Predictions of a model fitted to DFT for materials that may not exist (not first-principles results):

1. Ba3Y2PuAg3Te6Se3 in Cmcm: ML-r2SCAN+rVV10 shear modulus G 23.7 GPa
2. niobium carbide (100) contact to ML MoSi2N4: ML-r2SCAN+rVV10 with HSE06 band edges (remark: this method failed a lab check) electron barrier height 0.05 eV
3. CuFe3Pr2 (10-11) surface in P6_3/mmc, hexagonal: ML-DFT-r2SCAN work function φ 2.74 eV
4. CdIn (011) surface in Pmma, orthorhombic: ML-DFT-r2SCAN work function φ 3.99 eV